Crystal	Symmetry	System	Method	Remark	Result
non-crystalline Si₁₉.₁Ge₁₃.₄B₁O₆₆.₅	-	-	ML-r²SCAN+rVV10	a learned potential made the glass	density 2.78 g/cm³
non-crystalline Si₁₈.₈B₁₄.₁Al₃.₃O₆₃.₈	-	-	ML-r²SCAN+rVV10	a learned potential made the glass	density 2.09 g/cm³
monoclinic Y₉Ge₃Te₄S₂N₉	C2/m, No. 12	-	ML-r2SCAN meta-GGA	-	electronic permittivity 7.56
Ti6Ru6OsAl	R-3	(21-30) surface	ML-r2SCAN meta-GGA	-	surface energy 3.10 J/m2
interface of AlSb₀.₃₇₅As₀.₆₂₅ with GaAs grown on GaAs(110)	-	-	ML-HSE06 + SOC	this method failed a lab check	hole barrier from the first layer into the second 0.16 eV
monolayer GaS on Sn(100)	-	-	ML-r²SCAN+rVV10	-	unrelaxed work of separation 0.30 J/m²
monoclinic K₆InAs₃	P2₁/m, No. 11	-	ML-r²SCAN+rVV10	-	mean electron mass 0.204 m_e
triclinic Ra₂SrSc₆Ti₃S₁₈	P1, No. 1	-	ML-r²SCANh	-	electronic permittivity 6.59